Estimates from a network trained on simulations for materials that may not exist (not calculations).

Formula  Symmetry  System  Method  Result
tetragonal BaMg2BrF5  P4/nmm  -  ML-r2SCAN  effective mass of electrons 0.47 m_e
Ba2Ag2VSe5  C2/m  (10-1) surface  ML-r2SCAN  IP 4.64 eV